1. tetragonal AgPbSF (#129): ML-HSE06 estimated band-gap energy 2.08 eV
2. SiS2(110)/Ba2ZrO4(001) junction: ML-r²SCAN+rVV10 with HSE06 band edges valence band offset ΔEv (positive if lower in Ba2ZrO4) -1.94 eV
3. hexagonal LaV7InWAu (#189), interchange of one Au atom and one In atom, charge: 0: ML-r²SCAN ΔE for site exchange of a nearby atom pair 0.06 eV
4. monoclinic FO2 (#14): ML-r²SCAN+rVV10 conduction-band effective mass 5.5 m0
5. tetragonal Ta6NbPdSe (#99): ML-r²SCAN+rVV10 estimated band-gap energy 0.00 eV
6. hexagonal Rh2AlC (#194), Al_i migration, path: the easiest: ML-r²SCAN on a learned potential's paths Em 0.63 eV
7. trigonal CsTlRe2O8 (0001) surface (#164): ML-r²SCAN+rVV10 valence band maximum below the vacuum level 6.56 eV
8. Sn2SbGe3 (I4/m), (112) surface: ML-r²SCAN+rVV10 work function Φ 4.52 eV
9. orthorhombic GeSi6C8 (010) surface (#44): ML-r²SCAN surface energy σ 2.62 J/m²
10. tetragonal Pb2ZrO4 (#135): ML-r²SCAN Tr(κL)/3 of the isotopically pure material at 300 K (BTE, r2SCAN functional) 2.60 W/(m·K)
11. PdCu3/O-terminated diamond(100) stack: ML-r²SCAN with HSE06 band edges (remark: this method failed a lab check) n-type barrier height 3.15 eV
12. RbGaSiO4 (P31c): ML-HSE06 optical dielectric constant 2.46